Crystal; Space group; Functional; Remark; Result
FrGaH12C2N11; Pm; ML-r²SCAN+rVV10; -; predicted lowest direct bandgap including spin-orbit interaction 3.75 eV
tetragonal OPdSSr; P4/nmm; ML-DFT-r2SCAN; -; speed of longitudinal sound waves 4.43 km s⁻¹
rhombohedral Al7Mo6; R-3m; ML-DFT-r2SCAN; -; bulk modulus 184 GPa
monoclinic C18Hf3Np4Y15; C2/c; ML-DFT-r2SCAN; -; lowest unscreened intraband plasma energy over electric-field directions 0.91 eV
Cs3Mg2Cl7; I4/mmm; ML-r²SCAN shifted to the HSE06 gap; -; optical absorption edge at 10 μm⁻¹ (direct transitions only) 7.22 eV
tetragonal O6S7Th2Y2Zn6; P-4m2; ML-DFT-r2SCAN; -; energy difference between the first and second conduction bands 0.24 eV
cubic NSnZr3; Pm-3m; ML-DFT-r2SCAN; -; L* 72.5
tetragonal In2MgSi; P4mm; ML-DFT-r2SCAN; -; density of electronic states at ε_F 0.373 per eV per atom
Zr5Ru4Ga; P4/mmm; ML-DFT-r2SCAN; -; maximum integrated spin magnetization within an atomic sphere 0.36 μB
IrO2(100) [P42/mnm]/PrOBr(001) [P4/nmm], coincidence cell 2; -; ML-r²SCAN+rVV10 with HSE06 band edges; "this method failed a lab check; 4f levels left out"; hole injection barrier 2.07 eV
monoclinic H2MnO8Se2; P21/c; ML-r²SCAN+U; -; energy difference from the first conduction band to the next with the same spin 0.62 eV
monoclinic Pd2Si5Y4; P2/m; ML-DFT-r2SCAN; -; spectral reflectance R(λ) at 550 nm 49.3 %